Estimates for ideal, clean interfaces

1. PdHg(101) (P4/mmm) grown on CuSbS₂(001) (Pnma): ML-estimated r2SCAN+rVV10 (remark: this method failed a lab check: work of separation) W_sep 0.99 J/m²
2. PtIn₂(110) (Fm-3m) grown on YZn(100) (Pm-3m): ML-estimated r2SCAN+rVV10 W_sep 2.5 J/m²
3. ZrRu(100) (Pm-3m) grown on Pd₄S(001) (P-42₁c): ML-estimated r2SCAN+rVV10 W_sep 5.05 J/m²
4. Cmcm NiB(110) on I4/mmm Bi2O2Se(103): ML-estimated r2SCAN+rVV10 (remark: this method failed a lab check: work of separation) W_sep 1.56 J/m²